TiGe2 in contact with AlN(000-1)
functional: ML-DFT (r2SCAN)
γ_int: 2.03 J/m^2

film of largely disordered AlHf on ZrO2, interfacial oxygen 2 nm⁻²
functional: ML-DFT (r2SCAN)
remark: a learned potential made the glass
unrelaxed work of separation: 3.76 J/m^2

rhombohedral Ba3(AsO4)2 in R-3m
functional: ML-DFT (r2SCAN)
electronic contribution to the dielectric constant from r2SCAN: 3.30

triclinic Ir4Al in P-1
functional: ML-DFT (r2SCAN)
G: 146 GPa

RhPb2 in contact with c-BN(110)
functional: ML-r²SCAN with HSE06 band edges
remark: this method failed a lab check
barrier height ΦBn: 2.17 eV

Na3TaS4 in P-421c
functional: ML-r²SCAN+rVV10, without spin-orbit coupling, over all directions
CBM effective mass: 1.72 m₀

pyrochlore Gd2Ti2O7, oxygen vacancy diffusion, ion charge: -2, path: the easiest
functional: ML-HSE06 on a learned potential's paths
E_mig: 0.33 eV

orthorhombic CaGe10Ga2 in Fmmm
functional: ML-DFT (r2SCAN)
free-carrier plasma frequency: 3.58 eV

monoclinic Cu2CdGeTe3S in Cm, Sb_Ge center, in the growth limit that most favours this defect
functional: ML-r²SCAN+rVV10 with HSE06 band edges
remark: further charges may be stable
formation energy with the Fermi level at midgap: 1.02 eV

tetragonal GaGd4Os5Si15(120) in I4
functional: ML-DFT (r2SCAN)
vacuum work function: 4.27 eV

1L MoTe2 on a Sn(100) electrode
functional: ML-r²SCAN+rVV10
unrelaxed work of separation W_sep: 0.42 J/m^2

tetragonal CdIn2PbP4(130) in I-4
functional: ML-r²SCAN+rVV10
vacuum work function: 4.77 eV

rhombohedral LiNO3 in R-3c
functional: ML-r²SCAN+rVV10
E_f: -1.06 eV atom⁻¹

film of Os3Ru on Al2O3, interfacial oxygen 4.5 nm⁻²
functional: ML-DFT (r2SCAN)
remark: a learned potential made the glass
unrelaxed work of separation: 1.62 J/m^2

tetragonal PdZnAl4As4 in I-4
functional: ML-DFT (r2SCAN)
B0: 79 GPa

monoclinic W(SO3)2 in P2_1/c
functional: ML-DFT (r2SCAN)
static dielectric constant ε0: 10.0

hexagonal Hf6CoIn2 in P-62m, neutral V_Hf center, Hf-rich limit
functional: ML-DFT (r2SCAN)
defect formation enthalpy ΔHf: 2.60 eV

rhombohedral HgMnTe2 in R3m
functional: ML-r²SCAN+rVV10
E_f: -0.30 eV atom⁻¹

CaF3 in R-3
functional: ML-r²SCAN+U
E_f: -3.09 eV atom⁻¹

tetragonal K4NaGaV4O14 in P-4
functional: ML-r²SCAN+U
CBM effective mass: 11.7 m₀

tetragonal PbZr3O2 in P-4m2
functional: ML-r²SCAN+rVV10
free-carrier plasma frequency: 3.19 eV

film of crystalline Re on HfO2, interfacial oxygen 4.5 nm⁻²
functional: ML-DFT (r2SCAN)
remark: a learned potential made the glass; this method failed a lab check
gate electrode EWF: 4.57 eV

cubic PdIrO2 in Fm-3m
functional: ML-r²SCAN+rVV10
predicted bandgap energy: 0.00 eV

triclinic PbC10Br2H10Cl6 in P-1
functional: ML-hybrid DFT (HSE06)
predicted bandgap energy: 3.91 eV

VPd3 in contact with InGaAs2(110)
functional: ML-DFT (r2SCAN)
γ_int: 0.20 J/m^2

film of MnPt on Al2O3, interfacial oxygen 2 nm⁻²
functional: ML-DFT (r2SCAN)
remark: a learned potential made the glass; this method failed a lab check
gate electrode EWF: 5.13 eV

trigonal TaCu6W2 in P3m1, neutral V_Ta center, Ta-rich limit
functional: ML-DFT (r2SCAN)
defect formation enthalpy ΔHf: 2.53 eV

Si0.21875Ge0.78125/Si0.53125Ge0.46875 on Si0.03125Ge0.96875(110)
functional: ML-HSE06 + SOC
remark: this method failed a lab check
conduction-band offset (Si0.53125Ge0.46875 minus Si0.21875Ge0.78125): -0.17 eV

film of Ta3Ni on HfO2
functional: ML-DFT (r2SCAN)
remark: a learned potential made the glass; this method failed a lab check
gate electrode EWF: 3.78 eV

orthorhombic AlRh2Cu in Pmmn
functional: ML-DFT (r2SCAN)
free-carrier plasma frequency: 4.36 eV

triclinic GeSiTeSe3(001) in P1
functional: ML-DFT (r2SCAN)
ionisation energy: 5.65 eV

CaAu in P4/mmm, (101) surface
functional: ML-DFT (r2SCAN)
CO adsorption energy using the regularized-restored SCAN (r²SCAN) functional: -0.78 eV